Compound	Symmetry	Method	Curie–Weiss θ [K]
MnCr(PO4)2	P21/m	ML-r2SCAN+U	-18